Estimates, from a fitted model

# ML-estimated band gap [electronvolts]; ML-estimated melting point [K]
VBi4FO8 = 2.51, 1177
Ca3B2Rh6S15 = 1.31, 1328
CuInS0.14Se1.86 = 0.99, 1179
MgTm2S4 = 3.29, 1893
La0.42Ti1.58O2.28N0.66 = 0.65, 2210
P21/m KYNiWO6 = 2.84, 1853
Cd0.99Zn0.01Te = 1.50, 1306
Nb0.1Pt0.9O2 = 1.30, 1528
Na2TiW3O12 = 3.37, 1290
K3ZnC4N7 = 4.87, 818
PrEu3Se6 = 1.04, 1656
H5AgB2S = 3.98, 505
CsSbCl3 = 2.38, 660
Cd2ErVO6 = 3.06, 1487
Sr2CoMo0.96In0.04O6 = 1.54, 1833
BaNd2Cd8Se6Te6 = 1.47, 1305
Ga0.81Sb1.19Te0.15 = 0.61, 852
Ca4AlAsF8 = 4.18, 1458
Na2SnSe0.1Te0.9O6 = 3.52, 1469
K2Ce2Sb2Se9 = 1.24, 1072
Cd0.85Hg0.15Te = 0.95, 1210
MgSi2 = 0.77, 1116
NaSb0.4Bi0.6O3 = 2.74, 1334
Rb3In4GaO9 = 3.10, 1612